Estimated by a model fitted to DFT

At the estimated HSE06 level, the Ni_Si-Na_i pair in 3C-SiC (space group F-43m) shows a binding energy (Fermi level at the conduction band's bottom) of 1.4 eV.
At the estimated HSE06 level, the Zn-on-W substitution next to a single Cl interstitial in bulk 2H-WSe2 (remark: shallow levels aren't counted) shows a ε(+1/0) referenced to the valence band edge of 0.07 eV.
At the estimated HSE06 level, O in place of one Si atom next to Zn replacing a Si atom in silicon (remark: shallow levels aren't counted) shows a 0/-1 thermodynamic level (from VBM) of 1.09 eV.
According to ML-HSE06, strontium replacing an indium atom beside substitutional beryllium on the indium sublattice in bixbyite In2O3 has a stabilization energy of the pair in Be_In(+1) + Sr_In(0) → Be_In–Sr_In(+1) of 1.44 eV.